These calculated values have been blurred a little, so none is exact

hexagonal BN, Si_B-V_N associate by approximate HSE06 hybrid DFT (remark: Si_B–v_N(0) has rearranged away from the named sites) -> E_bind for neutral pair from neutral constituents (positive if bound) 3.77 eV
bixbyite In2O3 [Ia-3], C on O's site next to Si on In's site by approximate HSE06 hybrid DFT (remark: C_O–Si_In(+5) has rearranged away from the named sites; C_O–Si_In(+5) may not be converged; C_O(+6) may not be converged) -> E_bind for Fermi energy at mid-gap (positive if bound) 0.69 eV
β-Ga2O3 [C2/m], Li on Ga's site next to Zn on Ga's site by approximate HSE06 hybrid DFT (remark: the host may rearrange around Li_Ga–Zn_Ga(+1)) -> E_bind for (Li_Ga–Zn_Ga)^{+} formed from Li_Ga^{+} + Zn_Ga^{0} (positive if bound) 1.03 eV
monoclinic HfO2 [P21/c], F on O's site next to Si on Hf's site by approximate HSE06 hybrid DFT -> E_bind for (F_O–Si_Hf)^{+} formed from F_O^{+} + Si_Hf^{0} (positive if bound) 0.52 eV
beta-Si3N4 [P63/m], B on Si's site next to interstitial H by approximate HSE06 hybrid DFT -> E_bind for neutral pair from neutral constituents (positive if bound) 4.62 eV
monoclinic HfZrO4 [Pc, no. 7], W_Hf-H_i associate, compositionally ordered alloy by approximate HSE06 hybrid DFT -> E_bind for (W_Hf–H_i)^{+} formed from W_Hf^{0} + H_i^{+} (positive if bound) 0.25 eV
zinc-blende GaP [F-43m, no. 216], Cd_Ga-Si_Ga associate by approximate HSE06 hybrid DFT -> E_bind for (Cd_Ga–Si_Ga)^{0} formed from Cd_Ga^{-} + Si_Ga^{+} (positive if bound) 0.59 eV
sapphire (Al2O3), Si_Al-Zr_Al associate by approximate HSE06 hybrid DFT -> E_bind for (Si_Al–Zr_Al)^{2+} formed from Si_Al^{+} + Zr_Al^{+} (positive if bound) -0.36 eV
zinc-blende GaAs, In_Ga-Zn_Ga associate by approximate HSE06 hybrid DFT -> E_bind for Fermi energy at mid-gap (positive if bound) 0.02 eV
zinc-blende InP, P_In-Sn_In associate by approximate HSE06 hybrid DFT -> E_bind for Fermi energy at mid-gap (positive if bound) -0.28 eV
α-quartz SiO2, Sn_Si-O_i associate by approximate HSE06 hybrid DFT -> E_bind for (Sn_Si–O_i)^{2+} formed from Sn_Si^{0} + O_i^{+} + h⁺ (positive if bound) 1.1 eV
4H-SiC, Ti_Si-F_i associate by approximate HSE06 hybrid DFT -> E_bind for (Ti_Si–F_i)^{+} formed from Ti_Si^{0} + F_i^{+} (positive if bound) 1.18 eV
diamond-cubic Ge [Fd-3m], P on Ge's site next to Si on Ge's site by approximate HSE06 hybrid DFT -> E_bind for neutral pair from neutral constituents (positive if bound) 0.32 eV
wurtzite GaN [P6_3mc, no. 186], As_N-B_Ga associate by approximate HSE06 hybrid DFT -> E_bind for Fermi energy at the conduction band edge (positive if bound) 1.11 eV
wurtzite AlN [P63mc], C on N's site next to C on N's site by approximate HSE06 hybrid DFT (remark: C_N–C_N(+4) may not be converged) -> E_bind for (C_N–C_N)^{4+} formed from C_N^{+} + C_N^{3+} (positive if bound) 3.75 eV
2H-WS2 [P6_3/mmc, no. 194], N_S-N_S associate by approximate HSE06 hybrid DFT -> E_bind for Fermi energy at the valence band edge (positive if bound) 0.16 eV